Surrogate-model predictions

* hexagonal NbSe2 (0001) on top of post-perovskite CaPtO3 (001): ML-r²SCAN+rVV10 (remark: this method failed a lab check: work of separation) work of separation 0.48 J/m²
* L12 ThRh3 (100) on top of bcc Ra (100): ML-r²SCAN+rVV10 work of separation 2.54 J/m²
* hexagonal Ti2GaC (0001) on top of cubic GaN (110): ML-r²SCAN+rVV10 (remark: this method failed a lab check: work of separation) work of separation 3.58 J/m²
* tetragonal NbP (101) on top of cubic FeNi3 (110): ML-r²SCAN+rVV10 work of separation 3.96 J/m²
* fcc Ac (111) on top of orthorhombic Pd3Te2 (110): ML-r²SCAN+rVV10 work of separation 2.73 J/m²
* cubic Ti2C (100) on top of hexagonal VB2 (10-12): ML-r²SCAN+rVV10 work of separation 5.09 J/m²
* C15 YRh2 (110) on top of hexagonal Zr (10-10): ML-r²SCAN+rVV10 work of separation 4.28 J/m²
* half-Heusler HoNiSb (110) on top of monoclinic PbTi3O7 (100): ML-r²SCAN+rVV10 work of separation 1.14 J/m²
* Pm-3m LaZn(100) on P63/mmc Sm(0001): ML-r²SCAN+rVV10 work of separation 2.08 J/m²
* orthorhombic Ru4Si3 (001) on top of orthorhombic TiSi (210): ML-r²SCAN+rVV10 work of separation 3.16 J/m²
* Im-3m Na(100) on Pmn21 WTe2(001): ML-r²SCAN+rVV10 work of separation 0.72 J/m²
* orthorhombic BaAg2 (011) on top of α-Th (111): ML-r²SCAN+rVV10 work of separation 1.39 J/m²
* hexagonal WC (11-20) on top of D022 NbGa3 (101): ML-r²SCAN+rVV10 work of separation 3.7 J/m²
* X1-La2SiO5 (010) on top of rhombohedral MoS2 (0001): ML-r²SCAN+rVV10 work of separation 0.36 J/m²
* I4/mmm TiAl3(101) on Pm-3m TmMg(110): ML-r²SCAN+rVV10 work of separation 2.59 J/m²
* orthorhombic ScSi (001) on top of orthorhombic Nb2C (100): ML-r²SCAN+rVV10 work of separation 3.35 J/m²
* Sc (0001) on TiO2 (110) (brookite type): ML-r²SCAN+rVV10 (remark: this method failed a lab check: a work of adhesion's change between two substrates) work of separation 3.55 J/m²
* Pm-3n Nb3Au(111) on Pm-3m NbRh3(100): ML-r²SCAN+rVV10 work of separation 4.68 J/m²
* hexagonal WS2 (0001) on top of rhombohedral RbLuSe2 (11-20): ML-r²SCAN+rVV10 work of separation 0.29 J/m²
* tetragonal Ta2B (001) on top of tetragonal TiAlN2 (110) [rock salt (100)]: ML-r²SCAN+rVV10 work of separation 3.59 J/m²
* orthorhombic BaZnF4 (010) on top of rhombohedral Ca2PI (10-14): ML-r²SCAN+rVV10 work of separation 0.72 J/m²
* Sr (111) on GeO2 (0001) (quartz type): ML-r²SCAN+rVV10 (remark: this method failed a lab check: a work of adhesion's change between two substrates) work of separation 1.4 J/m²
* P-1 Ca2V2O7(101) on R-3m AgScO2(01-12): ML-r²SCAN+rVV10 work of separation 0.71 J/m²
* fcc Pt (111) on top of orthorhombic V2MoO8 (010): ML-r²SCAN+rVV10 (remark: this method failed a lab check: work of separation) work of separation 1.25 J/m²